Rb3Tl2Cl9 (R-3c)
functional: ML-r²SCAN+rVV10
vibrational Helmholtz free energy at 50 K: 20.2 meV atom⁻¹

ZrTl2Ag4B2Se12 (Cc)
functional: ML-DFT-HSE06
estimated minimum direct band gap: 1.35 eV

La2AgP2O (C2/m)
functional: ML-DFT-r2SCAN
vibrational Helmholtz free energy at 200 K: 12.5 meV atom⁻¹

K3As2Te4 (P2_1/c), calculated at 300 K
functional: ML-r²SCAN+rVV10
phonon frequency at which cumulative κ_lat reaches 50% of the total: 19.4 cm^-1

Mn2V21Pd (P-3m1)
functional: ML-DFT-r2SCAN
hyperbolic window width: 0.000 eV

C10H15NbF (P21)
functional: ML-DFT-r2SCAN
non-SOC r2SCAN band gap: 1.90 eV

CdAsP (P3m1)
functional: ML-r²SCAN+SOC
valence-band spin splitting Δ_v: 1.28 meV

Y2Si2O7(110) on Ag2SO4(011)
functional: ML-r²SCAN+rVV10 with HSE06 band edges
CBO (Y2Si2O7 − Ag2SO4): 2.75 eV